Estimates for ideal, clean interfaces

With ML-estimated r²SCAN+rVV10, we obtain for cubic RuAl(110) grown on tetragonal Cu₂HgSiTe₄(001) (remark: this method failed a lab check: work of separation) an interfacial work of separation of 1.86 J/m2.

With ML-estimated r²SCAN+rVV10, we obtain for trigonal PtS₂(0001) grown on cubic FeSi(100) an interfacial work of separation of 1.58 J/m2.

Calculations on CsCl-type NdCd(110) grown on rhombohedral Al₂O₃(011̄2) with ML-estimated r²SCAN+rVV10 (remark: this method failed a lab check: work of separation) yield an interfacial work of separation of 1.42 J/m2.

With ML-estimated r²SCAN+rVV10, we obtain for P63/mmc Nb2GaC(0001) on P63mc ZnO(10-10) (remark: this method failed a lab check: work of separation) an interfacial work of separation of 3.22 J/m2.

With ML-estimated r²SCAN+rVV10, we obtain for cubic Si(110) grown on monoclinic Gd₃BiO₃(201̄) an interfacial work of separation of 2.26 J/m2.

Calculations on cubic VH₂(111) grown on hexagonal MgTe(101̄0) with ML-estimated r²SCAN+rVV10 (remark: this method failed a lab check: work of separation) yield an interfacial work of separation of 0.54 J/m2.

Calculations on Fm-3m CaO(100) on Fddd RuGa2(001) with ML-estimated r²SCAN+rVV10 yield an interfacial work of separation of 0.95 J/m2.

With ML-estimated r²SCAN+rVV10, we obtain for P42/mnm TaO2(100) on Pm-3n Mo3Si(110) an interfacial work of separation of 2.48 J/m2.

With ML-estimated r²SCAN+rVV10, we obtain for hexagonal LaCu₂(0001) grown on hexagonal TaSi₂(0001) an interfacial work of separation of 3.52 J/m2.

With ML-estimated r²SCAN+rVV10, we obtain for Pd(001) on top of Sr-terminated SrZrO₃(101) (remark: this method failed a lab check: a work of adhesion's change between two substrates) an interfacial work of separation of 1.27 J/m2.

Calculations on C15 ScNi₂(111) grown on orthorhombic BaCu₂Se₂(001) with ML-estimated r²SCAN+rVV10 (remark: this method failed a lab check: work of separation) yield an interfacial work of separation of 3.01 J/m2.

Calculations on hexagonal BaAg₅(112̄1) grown on cubic HoTl(100) with ML-estimated r²SCAN+rVV10 yield an interfacial work of separation of 2.17 J/m2.

With ML-estimated r²SCAN+rVV10, we obtain for marcasite-type CuSe₂(010) grown on chalcopyrite AgGaTe₂(110) (remark: this method failed a lab check: work of separation) an interfacial work of separation of 0.27 J/m2.

With ML-estimated r²SCAN+rVV10, we obtain for tetragonal Fe₂B(001) grown on fcc Th(100) an interfacial work of separation of 4.43 J/m2.

Calculations on R-3m Sb(0001) on Fd-3m MgCu2(111) with ML-estimated r²SCAN+rVV10 yield an interfacial work of separation of 1.32 J/m2.

Calculations on cubic Mo₃Si(100) grown on tetragonal Cu₂CdSnS₄(001) with ML-estimated r²SCAN+rVV10 (remark: this method failed a lab check: work of separation) yield an interfacial work of separation of 2.33 J/m2.

With ML-estimated r²SCAN+rVV10, we obtain for triclinic Nb₂Se₉(010) grown on rhombohedral KHoS₂(101̄4) an interfacial work of separation of 0.52 J/m2.

With ML-estimated r²SCAN+rVV10, we obtain for TiSi₂(001) (Fddd) grown on monoclinic MoO₂(101̄) an interfacial work of separation of 2.32 J/m2.

With ML-estimated r²SCAN+rVV10, we obtain for tetragonal Nb₃Si₂(100) grown on hexagonal Tb(101̄1) an interfacial work of separation of 3.49 J/m2.

With ML-estimated r²SCAN+rVV10, we obtain for rhombohedral PrAlO₃(112̄0) grown on cubic K₂Pt(110) an interfacial work of separation of 1.09 J/m2.

With ML-estimated r²SCAN+rVV10, we obtain for hexagonal ZnO(101̄0) grown on orthorhombic Sr₂Sn(100) an interfacial work of separation of 1.52 J/m2.

Calculations on K(110) on top of β-gallia-structured Ga₂O₃(100) with ML-estimated r²SCAN+rVV10 (remark: this method failed a lab check: a work of adhesion's change between two substrates) yield an interfacial work of separation of 0.77 J/m2.

With ML-estimated r²SCAN+rVV10, we obtain for tetragonal V₃B₂(100) grown on tetragonal CoSn₂(101) an interfacial work of separation of 3.18 J/m2.

Calculations on CsCl-type YbIn(100) grown on cubic Laves phase PrPt₂(110) with ML-estimated r²SCAN+rVV10 yield an interfacial work of separation of 3 J/m2.